Task: estimate the ML-r²SCAN result for Zr dissolved in Co (hcp) at 800 K.
Answer: free energy of segregation to grain boundaries -0.88 eV